Within ML-r2SCAN with HSE06 band edges, antimony on the germanium site in LiGeBO4 in I-4 (remark: further charges may be stable) is found to have an ε(0/−) − Ev of 4.40 eV.

La2GaN in Cmcm was studied in ML-r2SCAN+rVV10, where its E_form equals -1.10 eV atom⁻¹.

Within ML-r2SCAN, Zr2Pd3Zn (0001) in P-3m1 is found to have a work function φ of 4.55 eV.

Within ML-PBEsol, Pd5C3Bi in C2/c is found to have a modulus of rigidity of 37.6 GPa.

Ba3WO6 in Cc was studied in ML-r2SCAN, where its low-frequency dielectric constant equals 24.3.

Within ML-r2SCAN+U, SrMnGeO5 in C2/c is found to have an E_form of -2.33 eV atom⁻¹.

non-crystalline Co41Ni30Y17Ta12 was studied in ML-r2SCAN (remark: a learned potential made the glass; the modulus is about 15% above a fully relaxed glass's), where its Young modulus equals 101 GPa.

Within ML-r2SCAN+rVV10, Cu at infinite dilution in Bi in C2/m is found to have a solution energy relative to the elemental solute of 1.14 eV.

The (10-10) surface of Ho10Cd5Sn4Ge6 in P63 was studied in ML-r2SCAN, where its surface energy equals 1.12 J/m2.

Within ML-r2SCAN+rVV10 with HSE06 band edges, monolayer TiS3 on PtTe (remark: this method failed a lab check) is found to have a φBn of 0.36 eV.

Within ML-r2SCAN, Ba3Fe in Pnma is found to have a predicted energy gap of 0.00 eV.

Within ML-r2SCAN, NiCa7O8 in Cm is found to have an isotopically pure average lattice thermal conductivity at room temperature (r2SCAN, BTE) of 7.0 W/m·K.